Estimates, from a fitted model

ML-estimated highest phonon frequency [cm⁻¹]:
Pt0.97S0.5Se1.5, 303
Al0.89B1.92O0.08, 995
CsTa(MnO3)3, 829